# Learned estimates of DFT results for possibly hypothetical materials (not calculations)

When amorphous Ti76Al16Ta8 oxide is calculated with ML-r²SCAN+rVV10 (remark: a learned potential made the glass), the formation energy is -3.27 eV/atom.
When amorphous Fe64Si11Ge25 is calculated with ML-r2SCAN (remark: a learned potential made the glass), the formation energy is 0.03 eV/atom.
We ran ML-r²SCAN+rVV10 on melt-quenched amorphous W–Pd–O–H (65 at.% W, 17 at.% Pd, 8 at.% O and 10 at.% H, density 2.369 g/cm³) (remark: a learned potential made the glass) and found that its formation energy is 0.29 eV/atom.
When melt-quenched amorphous Zr–Si (17 at.% Zr and 83 at.% Si, density 2.615 g/cm³) is calculated with ML-r²SCAN+rVV10 (remark: a learned potential made the glass), the formation energy is 0.07 eV/atom.
When amorphous Fe95Ge5 oxynitride with 14% N is calculated with ML-r²SCAN+rVV10 (remark: a learned potential made the glass), the formation energy is -1.66 eV/atom.
When a-Ti–Cr–B (62 at.% Ti, 16 at.% Cr and 22 at.% B) is calculated with ML-r2SCAN (remark: a learned potential made the glass), the formation energy is -0.07 eV/atom.
We ran ML-r²SCAN+rVV10 on amorphous Fe57Y43 oxide (remark: a learned potential made the glass) and found that its formation energy is -2.95 eV/atom.
We ran ML-r²SCAN+rVV10 on melt-quenched amorphous K0.62Ta0.14Ti0.13Ba0.11Ox (remark: a learned potential made the glass) and found that its formation energy is -2.59 eV/atom.